Predictions of a model fitted to DFT for materials that may not exist (not calculations):

According to ML-r2SCAN+rVV10, Sr2InTeSe5 (space group Cmc21, orthorhombic) has a Debye temperature of 207 K.

According to ML-DFT (r2SCAN), Hg2Ti4O9F2 (space group Immm) has a Debye temperature of 434 K.